Surrogate-model predictions (not calculations).

Formula & Space group & System & Theory & Remark & E$_{vac}$ − E$_{VBM}$ [eV] \\
\hline
W2MoSe3S3 & Cmc21 & (110) surface, from the bulk band edges & ML-HSE06 hybrid DFT & - & 5.21 \\
ScCaO4 & Cmcm & (112) surface, from the bulk band edges & ML-r2SCAN+U & - & 5.58 \\
Ba2MgS3 & Cmc21 & (100) surface, from the bulk band edges & ML-HSE06 hybrid DFT & - & 5.15 \\
Ho$_2$SiGeTe$_2$S$_2$(011) slab & P2$_1$, #4 & from the bulk band edges & ML-HSE06 hybrid DFT & 4f levels left out & 4.94 \\
CaCu2GeS4 & Pc & (010) surface, from the bulk band edges & ML-r2SCAN meta-GGA & - & 4.92 \\
RhSbS(110) slab & P2$_1$3, #198 & from the bulk band edges & ML-HSE06 hybrid DFT & - & 5.50 \\
Mg$_3$NiSi$_2$O$_8$(20$\bar{2}$5) slab & R$\bar{3}$m, #166 & from the bulk band edges & ML-HSE06 hybrid DFT & - & 7.81 \\
Cs$_2$SnF$_6$ (cesium hexafluorostannate(IV)) & Fm$\bar{3}$m, #225 & (111) slab, from the bulk band edges & ML-HSE06 hybrid DFT & - & 9.65 \\
Rb2PtCl6 & Fm-3m & (331) surface plane, from the bulk band edges & ML-r2SCAN+rVV10 & - & 7.27 \\
BiNbO$_4$ (bismuth orthoniobate) & P2$_1$, #4 & (100) slab, from the bulk band edges & ML-HSE06 hybrid DFT & - & 7.75 \\
ZnRh$_2$O$_4$ (zinc rhodate) & Fd$\bar{3}$m, #227 & (100) slab, from the bulk band edges & ML-HSE06 hybrid DFT & - & 5.71 \\
FeAlV$_2$O$_8$(100) slab & C2/m, #12 & from the bulk band edges & ML-r2SCAN+U & - & 9.23 \\